Output of a DFT surrogate (not simulated directly)

Compound  Method  Remark  Density [g/cc]
a-S0.58Zn0.36Se0.06  ML-r2SCAN+rVV10  a learned potential made the glass  3.4
amorphous lanthanum silicon oxynitride (Si/(La+Si) = 0.42, N/(N+O) = 0.22)  ML-r2SCAN+rVV10  a learned potential made the glass  5.1
a-Nb0.63Al0.37O2.13  ML-r2SCAN+rVV10  a learned potential made the glass  4.0
amorphous Zr75Si19Ca6 oxide  ML-r2SCAN+rVV10  a learned potential made the glass  4.8
amorphous strontium hafnium zirconium yttrium oxynitride (Hf/(Sr+Hf+Zr+Y) = 0.36, Zr/(Sr+Hf+Zr+Y) = 0.16, Y/(Sr+Hf+Zr+Y) = 0.05, N/(N+O) = 0.46)  ML-r2SCAN+rVV10  a learned potential made the glass  6.3
a-W0.54Bi0.29Zr0.17O2.4  ML-r2SCAN+rVV10  a learned potential made the glass  6.5
amorphous Hf62Al21Sc17 oxynitride with 50% N  ML-r2SCAN+rVV10  a learned potential made the glass  7.9
amorphous Sb32Si16Ga11Te41  ML-r2SCAN+rVV10  a learned potential made the glass  5.3
amorphous Al53Ni47 oxynitride with 35% N  ML-r2SCAN+rVV10  a learned potential made the glass  4.0
amorphous Co53Hf21Fe20La6  ML-DFT-r2SCAN  a learned potential made the glass  10.1
a-Al0.62Ba0.38O1.31  ML-r2SCAN+rVV10  a learned potential made the glass  4.1
a-B0.62Si0.19Y0.14Zn0.05O1.57  ML-r2SCAN+rVV10  a learned potential made the glass  2.8
amorphous Fe0.77Co0.12P0.11 alloy  ML-DFT-r2SCAN  a learned potential made the glass  7.5
a-S0.38Si0.37As0.21Te0.04  ML-r2SCAN+rVV10  a learned potential made the glass  2.7
a-In0.36Zn0.34Ga0.3Ox  ML-r2SCAN+rVV10  a learned potential made the glass  6.0
a-Se0.71Te0.17Ge0.12  ML-r2SCAN+rVV10  a learned potential made the glass  4.5
a-Ta0.78Ge0.16Ti0.06O2.39  ML-r2SCAN+rVV10  a learned potential made the glass  6.8
amorphous Cu87Fe13 oxynitride with 35% N  ML-r2SCAN+rVV10  a learned potential made the glass  5.5
amorphous W0.63P0.34Ti0.03 alloy  ML-DFT-r2SCAN  a learned potential made the glass  14.1
a-In0.61Zn0.32W0.07O1.45  ML-r2SCAN+rVV10  a learned potential made the glass  6.7
a-Hf0.88Ge0.12Ox  ML-r2SCAN+rVV10  a learned potential made the glass  8.9
a-Bi0.54Se0.28Sb0.18  ML-r2SCAN+rVV10  a learned potential made the glass  7.0
a-Ta0.63Zr0.37O2.31  ML-r2SCAN+rVV10  a learned potential made the glass  7.0
a-Te0.77Nb0.12La0.11O2  ML-r2SCAN+rVV10  a learned potential made the glass  5.5
amorphous Ca69B14Nb17  ML-DFT-r2SCAN  a learned potential made the glass  2.2
a-La0.52Te0.4Ge0.08O1.74  ML-r2SCAN+rVV10  a learned potential made the glass  5.7
a-La0.54Si0.46O1.73  ML-r2SCAN+rVV10  a learned potential made the glass  4.8
amorphous La20Sb3Te71Si6  ML-r2SCAN+rVV10  a learned potential made the glass  5.6
a-Ta0.49Al0.33Si0.18O2.08  ML-r2SCAN+rVV10  a learned potential made the glass  5.5
a-Se0.61As0.29Ge0.1  ML-r2SCAN+rVV10  a learned potential made the glass  4.3
a-W0.43In0.39Zn0.18O2.06  ML-r2SCAN+rVV10  a learned potential made the glass  6.5
a-Si0.53Hf0.24W0.23O2.23  ML-r2SCAN+rVV10  a learned potential made the glass  4.5